Machine-learning estimates (not first-principles results).

Task: estimate the ML-r²SCAN+rVV10 result for I4/mcm CuAl2(101) on Pm-3m NbRh3(100) (remark: this method failed a lab check).
Answer: work of separation 4.9 J/m²